Machine-learning estimates, not calculations

Fm-3m Pt(110) on P63mc MoN(10-10) | ML-predicted r²SCAN+rVV10 | work of separation W_sep 3.81 J/m²